Estimates from a network trained on simulations for possibly hypothetical materials (not simulated directly)

[ML-r²SCAN with HSE06 band edges] thallium indium ditelluride (space group #140), In-on-Te antisite defect (remark: further charges may be stable): transition level above valence band (+1/0) = 0.7 eV
[ML-r²SCAN+rVV10 with HSE06 band edges] 1L PbI2 in contact with W(110) (remark: this method failed a lab check): electron barrier = 1.1 eV
[ML-r²SCAN+rVV10] Ge12H13ZnNO6S2 (space group #4): hole mass = 2.4 m_e
[ML-r2SCAN meta-GGA] Ni3GeN (space group #221), (210) surface plane: work function = 4.8 eV
[ML-r2SCAN meta-GGA] Ca3MgO4 (space group #217), (310) surface plane: ionization energy = 4.2 eV
[an ML model of the study of a defect (r²SCAN+rVV10, against HSE06's band edges)] AsRb2 (space group #12), substitutional Ba on the Rb site (remark: further charges may be stable): defect's formation energy in mid-gap, under the growth that favours it = 0.2 eV
[ML-r2SCAN meta-GGA] SrMgCuSi2 (space group #119): plasma frequency = 4.4 eV
[ML-r²SCAN+rVV10] amorphous Ni58N42 oxynitride with 50% N (remark: a learned potential made the glass): Young's modulus = 64 GPa